ML-r2SCAN+rVV10 with HSE06 band edges predicts that Pmmm KAuO2(001) on P63mc CdS(11-20) has a valence offset (film less substrate) of 1.85 eV.